Surrogate-model predictions

| crystal | space group | case | functional | remark | result |
|---|---|---|---|---|---|
| HfO2 | Pca21 | Sc on Hf's site next to interstitial vanadium (V, which isn't a vacancy) | ML-estimated HSE06 | shallow levels aren't counted | (0/-) level's depth below the conduction band minimum 1.64 eV |
| Si | Fd-3m | Ga migration by the interstitial mechanism, diamond-cubic, charge 0 | ML-r²SCAN | - | migration barrier 1.16 eV |
| 3C-SiC | F-43m | Bi on C's site next to Zn on C's site | ML-predicted HSE06 | shallow levels aren't counted | (+/0) level relative to the valence band maximum 1 eV |
| α-Al2O3 | R-3c | interstitial Cu next to interstitial O | ML-predicted HSE06 | - | complex binding energy (positive = bound) for neutral pair from neutral constituents 4.56 eV |
| GaN | - | N-O pair (N$_{i}$–O$_{i}$) | ML-estimated HSE06 | - | complex binding energy (positive = bound) for N$_{i}^{2+}$ + O$_{i}^{+}$ → (N$_{i}$–O$_{i}$)$^{3+}$ 1.38 eV |
| monoclinic O$_{2}$Zr | - | Cl-Cu pair (Cl$_{O}$–Cu$_{i}$) | estimated HSE06 | - | complex binding energy (positive = bound) for Fermi level at the host's own trapped hole's level -0.89 eV |